Task: estimate the ML-r2SCAN result for Y2Zn2O5 in Pca21 (at 300 K).
Answer: κL (isotopically pure) 4.9 W/mK

Q: What does ML-r2SCAN+rVV10 give for monoclinic C4H10CuN2O4 in No. 12?
A: The bulk modulus is 22.2 GPa.